Machine-learning estimates, not calculations

Fm-3m Pd(100) on P-43m Cu3NbSe4(100) by surrogate r²SCAN+rVV10 (remark: this method failed a lab check: work of separation) -> work of separation 1.75 J m⁻²
mullite-type Bi$_{2}$Al$_{4}$O$_{9}$(001)/tetragonal SrTiN$_{2}$(001) by surrogate r²SCAN+rVV10 -> work of separation 0.91 J m⁻²
bcc Ta(110)/orthorhombic SrSi$_{6}$N$_{8}$(100) by surrogate r²SCAN+rVV10 (remark: this method failed a lab check: work of separation) -> work of separation 3.42 J m⁻²
Ta(110) on ZnO(11−20) (wurtzite structure) by surrogate r²SCAN+rVV10 (remark: this method failed a lab check: a work of adhesion's change between two substrates) -> work of separation 2.96 J m⁻²
tetragonal NbTe$_{4}$(111)/fcc Pd(111) by surrogate r²SCAN+rVV10 -> work of separation 2.14 J m⁻²
rock-salt MgO(100)/monoclinic BiSe$_{2}$(100) by surrogate r²SCAN+rVV10 -> work of separation 0.42 J m⁻²
α-Ti$_{3}$AlC$_{2}$(0001)/cubic HfB$_{12}$(100) by surrogate r²SCAN+rVV10 -> work of separation 5.21 J m⁻²
Hf(0001)/V$_{2}$C(110) (ζ-Fe2N structure) stack by surrogate r²SCAN+rVV10 (remark: this method has passed no lab check, and failed one on pairs that react) -> work of separation 4.24 J m⁻²
tetragonal TiH$_{2}$(101)/hexagonal Zr(10$\bar{1}$1) by surrogate r²SCAN+rVV10 -> work of separation 2.84 J m⁻²
Sr(111)/OsO$_{2}$(101) (rutile structure) stack by surrogate r²SCAN+rVV10 (remark: this method has passed no lab check, and failed one on pairs that react) -> work of separation 2.64 J m⁻²
bcc Nb(110)/hexagonal Cr$_{2}$AlC(10$\bar{1}$0) by surrogate r²SCAN+rVV10 -> work of separation 3.46 J m⁻²
tetragonal Ta$_{2}$Ni(110)/rhombohedral Sb(0001) by surrogate r²SCAN+rVV10 -> work of separation 3.12 J m⁻²
P63/mcm Y5Ge3(0001) on Fm-3m PbS(111) by surrogate r²SCAN+rVV10 (remark: this method failed a lab check: work of separation) -> work of separation 2.11 J m⁻²
V(110) on ThO2(110) (fluorite structure) by surrogate r²SCAN+rVV10 (remark: this method failed a lab check: a work of adhesion's change between two substrates) -> work of separation 1.69 J m⁻²
hexagonal PtSb(10$\bar{1}$1)/cubic GaP(110) by surrogate r²SCAN+rVV10 (remark: this method failed a lab check: work of separation) -> work of separation 1.36 J m⁻²
tetragonal CuAl$_{2}$(110)/rhombohedral PdCoO$_{2}$(0001) by surrogate r²SCAN+rVV10 -> work of separation 5.67 J m⁻²
tetragonal V$_{3}$B$_{2}$(100)/orthorhombic PtGe$_{2}$(010) by surrogate r²SCAN+rVV10 -> work of separation 4.53 J m⁻²
hexagonal Re(10$\bar{1}$0)/tetragonal Pr$_{2}$O$_{2}$Te(101) by surrogate r²SCAN+rVV10 (remark: this method failed a lab check: work of separation) -> work of separation 1.52 J m⁻²
Fm-3m PtSn2(110) on Fm-3m TaC(100) by surrogate r²SCAN+rVV10 -> work of separation 1.33 J m⁻²
B2 VTc(110)/orthorhombic AuSn$_{4}$(010) by surrogate r²SCAN+rVV10 -> work of separation 2.69 J m⁻²
P4/mmm MnIr(112) on Pnma BaCO3(001) by surrogate r²SCAN+rVV10 (remark: this method failed a lab check: work of separation) -> work of separation 0.85 J m⁻²
Rh(001)/HfSiO$_{4}$(101) (zircon structure) stack by surrogate r²SCAN+rVV10 (remark: this method failed a lab check: a work of adhesion's change between two substrates) -> work of separation 1.82 J m⁻²
C15 YPt$_{2}$(111)/monoclinic Ni$_{5}$Ge$_{3}$(100) by surrogate r²SCAN+rVV10 -> work of separation 3.5 J m⁻²
antiperovskite Ti$_{3}$InN(111)/hexagonal AlN(0001)B by surrogate r²SCAN+rVV10 (remark: this method failed a lab check: work of separation) -> work of separation 3.5 J m⁻²
P-3m1 HfTe2(0001) on P-4m2 Si3Ge(210) [diamond structure (310)] by surrogate r²SCAN+rVV10 (remark: this method failed a lab check: work of separation) -> work of separation 0.52 J m⁻²
tetragonal Ti$_{5}$Se$_{4}$(110)/cubic TmAu(100) by surrogate r²SCAN+rVV10 -> work of separation 1.87 J m⁻²
cubic YB$_{12}$(110)/cubic InSb(110) by surrogate r²SCAN+rVV10 (remark: this method failed a lab check: work of separation) -> work of separation 1.4 J m⁻²
δ-Ni$_{2}$Si(101)/orthorhombic YGe(111) by surrogate r²SCAN+rVV10 -> work of separation 2.69 J m⁻²
La(001)/C-terminated WC(0001) (tungsten carbide structure) stack by surrogate r²SCAN+rVV10 (remark: this method has passed no lab check, and failed one on pairs that react) -> work of separation 5.26 J m⁻²
cubic La(100)/cubic HfO$_{2}$(111) by surrogate r²SCAN+rVV10 (remark: this method failed a lab check: work of separation) -> work of separation 1.44 J m⁻²
Hf(0001)/O-terminated PdCoO$_{2}$(0001) (delafossite structure) stack by surrogate r²SCAN+rVV10 (remark: this method has passed no lab check, and failed one on pairs that react) -> work of separation 6.1 J m⁻²
bcc Na(100)/tetragonal CdSnP$_{2}$(100) by surrogate r²SCAN+rVV10 (remark: this method failed a lab check: work of separation) -> work of separation 1.27 J m⁻²